Estimates for ideal, clean interfaces

surrogate r2SCAN+rVV10 gives Au(001) on top of Sr-terminated cubic perovskite-type SrVO3(001) (remark: this method has passed no lab check, and failed one on pairs that react) a separation work of 1.26 J/m^2.
surrogate r2SCAN+rVV10 gives the ScPd3(111) [Pm-3m]/Al2O3(11-23) [R-3c] interface (remark: this method failed a lab check: work of separation) an ideal work of separation (W_sep) of 2.16 J/m^2.
surrogate r2SCAN+rVV10 predicts that the LaGa2(10-12) [P6/mmm]/NdZn(110) [Pm-3m] interface has an ideal work of separation (W_sep) of 1.97 J/m^2.
surrogate r2SCAN+rVV10 gives the Cr2AlC(0001) [P6_3/mmc]/TaC(100) [Fm-3m] interface an ideal work of separation (W_sep) of 3.87 J/m^2.
surrogate r2SCAN+rVV10 gives the Pt5Se4(001) [P2_1/c]/Pd2Si(10-10) [P-62m] interface an ideal work of separation (W_sep) of 2.03 J/m^2.
surrogate r2SCAN+rVV10 predicts that the PdCoO2(01-12) [R-3m]/LaCuO2(01-12) [R-3m] interface (remark: this method failed a lab check: work of separation) has an ideal work of separation (W_sep) of 1.56 J/m^2.
surrogate r2SCAN+rVV10 gives the In(110) [I4/mmm]/Cr3Si(100) [Pm-3n] interface an ideal work of separation (W_sep) of 2.58 J/m^2.
surrogate r2SCAN+rVV10 gives the SrZn2P2(10-11) [P-3m1]/MgGeP2(110) [I-42d] interface an ideal work of separation (W_sep) of 0.57 J/m^2.
surrogate r2SCAN+rVV10 gives P6/mmm LaZn5(11-21) on P6/mmm SrPd5(11-21) an ideal work of separation (W_sep) of 3.78 J/m^2.
surrogate r2SCAN+rVV10 gives the Ta2Se3(10-1) [P2_1/m]/CuAlSe2(110) [I-42d] interface (remark: this method failed a lab check: work of separation) an ideal work of separation (W_sep) of 0.28 J/m^2.
surrogate r2SCAN+rVV10 gives the FeRh(110) [Pm-3m]/ZrRu(110) [Pm-3m] interface an ideal work of separation (W_sep) of 3.96 J/m^2.
surrogate r2SCAN+rVV10 gives the LaH2(111) [Fm-3m]/YFeO3(110) [Pnma] interface (remark: this method failed a lab check: work of separation) an ideal work of separation (W_sep) of 1.73 J/m^2.
surrogate r2SCAN+rVV10 gives the Y3Ge5(010) [Fdd2]/Re(10-10) [P6_3/mmc] interface an ideal work of separation (W_sep) of 3.2 J/m^2.
surrogate r2SCAN+rVV10 gives the Pt(100) [Fm-3m]/Fe3Al(100) [Fm-3m] interface an ideal work of separation (W_sep) of 6.19 J/m^2.
surrogate r2SCAN+rVV10 predicts that the MgAl2O4(110) [Fd-3m]/CsAu(100) [Pm-3m] interface has an ideal work of separation (W_sep) of 0.75 J/m^2.
surrogate r2SCAN+rVV10 gives the Fe2B(001) [I4/mcm]/LiGa(111) [Fd-3m] interface an ideal work of separation (W_sep) of 2.21 J/m^2.
surrogate r2SCAN+rVV10 gives the V6Si5(010) [Ibam]/HfO2(010) [Pbca] interface (remark: this method failed a lab check: work of separation) an ideal work of separation (W_sep) of 2.27 J/m^2.
surrogate r2SCAN+rVV10 gives the Ti5Si4(001) [P4_12_12]/InBi(001) [P4/nmm] interface an ideal work of separation (W_sep) of 1.9 J/m^2.
surrogate r2SCAN+rVV10 gives the Nb2GaC(0001) [P6_3/mmc]/ZnCN2(110) [I-42d] interface (remark: this method failed a lab check: work of separation) an ideal work of separation (W_sep) of 1.88 J/m^2.
surrogate r2SCAN+rVV10 gives the Cr2AlC(0001) [P6_3/mmc]/PbO(100) [Pbcm] interface (remark: this method failed a lab check: work of separation) an ideal work of separation (W_sep) of 1.12 J/m^2.
surrogate r2SCAN+rVV10 gives the AuZn(111) [Pm-3m]/TeO2(110) [P4_12_12] interface (remark: this method failed a lab check: work of separation) an ideal work of separation (W_sep) of 0.98 J/m^2.
surrogate r2SCAN+rVV10 predicts that C2/m Gd3BiO3(100) on Fddd SrN6(011) has an ideal work of separation (W_sep) of 0.89 J/m^2.
surrogate r2SCAN+rVV10 predicts that CuAu(101) on top of molybdenum disilicide-type WSi2(110) (remark: this method has passed no lab check, and failed one on pairs that react) has a separation work of 2.92 J/m^2.
surrogate r2SCAN+rVV10 predicts that the CdF2(110) [Fm-3m]/CaCN2(01-12) [R-3m] interface has an ideal work of separation (W_sep) of 1.43 J/m^2.
surrogate r2SCAN+rVV10 predicts that Im-3m Mo(100) on I4/mmm TiAl3(001) has an ideal work of separation (W_sep) of 4.23 J/m^2.
surrogate r2SCAN+rVV10 predicts that the AlB2(10-12) [P6/mmm]/PtS(110) [P4_2/mmc] interface (remark: this method failed a lab check: work of separation) has an ideal work of separation (W_sep) of 2.95 J/m^2.
surrogate r2SCAN+rVV10 predicts that the TiAl(001) [P4/mmm]/Bi2Se3(0001) [R-3m] interface (remark: this method failed a lab check: work of separation) has an ideal work of separation (W_sep) of 3.27 J/m^2.
surrogate r2SCAN+rVV10 gives the Ta5B6(010) [Cmmm]/MgF2(100) [P4_2/mnm] interface (remark: this method failed a lab check: work of separation) an ideal work of separation (W_sep) of 0.53 J/m^2.
surrogate r2SCAN+rVV10 gives Pm-3m MgAg(111) on R-3m RbSmS2(10-14) (remark: this method failed a lab check: work of separation) an ideal work of separation (W_sep) of 0.93 J/m^2.
surrogate r2SCAN+rVV10 gives the TiN(100) [Fm-3m]/Co2FeAl(100) [Fm-3m] interface an ideal work of separation (W_sep) of 2.71 J/m^2.
surrogate r2SCAN+rVV10 gives P4/mmm TiAl(001) on I4/mmm SrGa4(112) an ideal work of separation (W_sep) of 3.15 J/m^2.
surrogate r2SCAN+rVV10 gives the TaO2(110) [P4_2/mnm]/Nb5Te4(110) [I4/m] interface an ideal work of separation (W_sep) of 0.71 J/m^2.